# Properties predicted by machine learning for real and hypothetical materials

Within ML-r2SCAN, Ca2Ni2Al (Immm, orthorhombic) is found to have an ε2 at 2 eV excluding the intraband (Drude) term of 13.
Si8Ni16SnAu7 (P63/mmc) was studied in ML-r2SCAN, where its ε2 at 2 eV excluding the intraband (Drude) term equals 16.